Surrogate-model predictions

estimated r2SCAN+rVV10 gives Zr(0001) on Ti-ended Ti3AlC2(0001) (312 MAX structure) (remark: this method has passed no lab check, and failed one on pairs that react) a work of separation of 3.92 J/m².

estimated r2SCAN+rVV10 gives Pn3̄m Ag₂O(110)/Fm3̄m Na₂Se(110) a work of separation of 1.03 J/m².

estimated r2SCAN+rVV10 gives Fm-3m Co2MnSn(111) on Pm-3m ZrRu(110) a work of separation of 4.28 J/m².

estimated r2SCAN+rVV10 gives P6/mmm LaCu₂(101̄1)/R3̄m Ge₄As₂Te₇(0001) (remark: this method failed a lab check: work of separation) a work of separation of 1.27 J/m².